# Values estimated by a neural network

ML-r2SCAN+rVV10 run on tetragonal Y8Sc12Ga5Te15 [P4, no. 75] finished: compression modulus = 69 GPa
ML-r2SCAN+rVV10 run on RbTaMo2Se6 [P-62m] finished: compression modulus = 39.2 GPa
ML-r2SCAN run on rhombohedral SrZr2GePt2 [R3m, no. 160] finished: compression modulus = 98 GPa
ML-r2SCAN run on orthorhombic Li4ZnCdSn2S8 [Pmn2_1, no. 31] finished: compression modulus = 40.3 GPa
ML-r2SCAN run on Li2VMo4AsO18 [Pmmn] finished: compression modulus = 56 GPa
ML-r2SCAN run on Ag3AlF6 [Fm-3m] finished: compression modulus = 76 GPa
ML-r2SCAN+rVV10 run on monoclinic La6YTe5 [C2/m, no. 12] finished: compression modulus = 60 GPa
ML-PBEsol run on orthorhombic TbTiTaN4 [Cmc2_1, no. 36] finished: compression modulus = 227 GPa
ML-r2SCAN run on ScTlO2 [P1] finished: compression modulus = 49.3 GPa
ML-r2SCAN run on CaCu2Zn2Ga2 [R-3m] finished: compression modulus = 75 GPa
ML-r2SCAN run on antiperovskite Dy3AlC finished: compression modulus = 83 GPa
ML-r2SCAN+rVV10 run on orthorhombic TiTaSi4 [F222, no. 22] finished: compression modulus = 172 GPa